Throughout this document, values are a machine-learned model's estimates of what the named functional would produce, not calculations or measurements. Some random noise has been added.

Note that the ML-HSE binding energy (positive if they attract) (between neutral defects) for a boron dopant on a nitrogen site paired with a sulfur dopant on an oxygen site in sinoite (disilicon dinitride oxide) is about 1.2 eV.
The ML-HSE complex binding energy for neutral defects (positive means attraction) for P on O's site next to Sb on Al's site in α-Al2O3 (R-3c) is 5.9 eV.
In the case of C on Zn's site next to Sr on Zn's site in zinc-blende ZnSe (F-43m), the association energy for neutral pair from neutral constituents (positive if bound) from ML-HSE is about 0.7 eV.
In ML-HSE, the binding energy (positive if they attract) (between neutral defects) associated with the As_O-Fe_i associate in hafnium(IV) oxide (Pca2_1, orthorhombic) is 3.4 eV.
We report the ML-HSE pairing energy for neutral pair from neutral constituents (energy cost of separating the pair) for Sb on B's site next to interstitial H in cubic BAs (F-43m) as 0.1 eV.
The ML-HSE binding energy (positive if they attract) (between neutral defects) for Ti on the Zn site paired with a vacancy on the S sublattice in zinc blende ZnS (F$\bar{4}$3m) is 1.3 eV.
With ML-HSE, the binding energy (positive if they attract) (between neutral defects) for Ge on B's site next to interstitial vanadium in BN (F-43m) is about -0.6 eV.
We consider Co replacing Ti neighboring Se replacing O (Co_Ti–Se_O) in rutile titania (No. 136), for which the ML-HSE binding energy (neutral pair from neutral constituents, energy cost of separating the pair) is 1.5 eV.
